## YCr4P12 (space group #204), neutral P-site vacancy (V_P), μ_P at the P-rich limit
ML-DFT (r2SCAN) results
unrelaxed E_form: 2.31 eV

## SrYSc2S4 (space group P2/m)
ML-DFT (r2SCAN) results
θD: 443 K

## Ti6GaN (space group #166)
ML-DFT (r2SCAN) results
cohesive energy Ec: 5.16 eV atom⁻¹

## (102)-oriented RbNa3Hg surface (space group #11)
ML-DFT (r2SCAN) results
half the trace of the surface stress tensor (tensile positive): 0.12 N/m

## Co4K3As4 (space group #139)
ML-DFT (r2SCAN) results
N(EF): 0.409 per eV per atom

## Sr2Pd4Cu3Sb (space group #115)
ML-DFT (r2SCAN) results
ρλ along the worst axis: 36.5 ×10⁻¹⁶ Ω m²

## KLaMgTeO6 (space group #1)
ML-r2SCAN+rVV10 results
m*_DOS,h: 7.4 m0

## Sc3Co3C2O5 (space group #194)
ML-DFT (r2SCAN) results
electron mass m* in the basal (ab) plane: 1.14 m0